Machine-learning estimates, not calculations

| Compound | Symmetry | System | Theory | Result |
|---|---|---|---|---|
| α-quartz SiO2 | - | complex of B occupying one Si site and the Li_Si substitutional defect at nearest-neighbour separation | surrogate HSE06 | binding energy (positive if they attract) (Fermi level at the valence band's top) 1.66 eV |
| InGaZnO4 | P2/m | Hf on Zn's site next to a vacancy of Ga, an ordered alloy | ML-predicted HSE06 | reaction energy gain for Hf_Zn(+2) + v_Ga(0) → Hf_Zn–v_Ga(+2) 0.46 eV |
| BN | F-43m | Si_B-Cl_i complex | ML-predicted HSE06 | pair binding energy at total charge +1 0.37 eV |
| wurtzite AlN | - | nearest-neighbour configuration of Mg at a site normally held by Al and Ni substituting for Al | surrogate HSE06 | binding energy (positive if they attract) (Mg_Al(-1) + Ni_Al(-1) → Mg_Al–Ni_Al(-2)) -0.47 eV |
| c-Si | - | first-neighbour pair formed by N at an interstitial site and an extra Na atom between lattice sites | estimated HSE06 | binding energy of the complex formed via N_i(-1) + Na_i(+1) → N_i–Na_i(0) 1.2 eV |
| bixbyite In2O3 | Ia-3 | P on O's site next to interstitial Li | ML-estimated HSE06 | stabilization energy of the pair in P_O(+3) + Li_i(+1) → P_O–Li_i(+4) -0.73 eV |
| alpha-Al2O3 | R-3c | Sn_Al-Sn_Al complex | ML-estimated HSE06 | E_B (neutral) 1.2 eV |
| monoclinic HfO2 | - | interstitial Cu next to interstitial K | ML-predicted HSE06 | binding energy, neutral complex from neutral partners 1.47 eV |
| zircon, ZrSiO4 | - | S on the O sublattice with Cu on the Zr sublattice as its nearest neighbour | ML-predicted HSE06 | binding energy for all-neutral constituents 3.55 eV |
| 2H-WS2 | - | Cl occupying one S site directly beside the Sn_W substitutional defect | ML-HSE06 | binding energy (positive if they attract) (between neutral defects) 1.78 eV |
| CuAu-I ordered InGaAs2 | P-4m2 | Cd on In's site next to interstitial Be, an ordered alloy | ML-HSE06 | E_B (neutral) 1.48 eV |
| β-Ga2O3 | - | W replacing a Ga atom paired with an extra, interstitial Li atom | ML-HSE06 | binding energy (positive if they attract) (W_Ga(0) + Li_i(+1) → W_Ga–Li_i(+1)) 0.07 eV |
| 4H-SiC | - | In at a site normally held by Si directly beside interstitial F | surrogate HSE06 | binding energy (positive if they attract) (between neutral defects) 2.24 eV |
| wurtzite GaN | - | As at a site normally held by N paired with a single W atom replacing Ga at nearest-neighbour distance | estimated HSE06 | binding energy in the neutral charge state 0.62 eV |
| zinc-blende GaAs | F-43m | Cl-on-As substitution paired with In occupying one Ga site at nearest-neighbour distance | surrogate HSE06 | binding energy of the complex formed via Cl_As(0) + In_Ga(0) → Cl_As–In_Ga(0) 0.42 eV |
| sinoite (Si2N2O) | - | B_Si-Ge_Si pair | surrogate HSE06 | binding energy for B_Si(0) + Ge_Si(0) → B_Si–Ge_Si(0) 0.2 eV |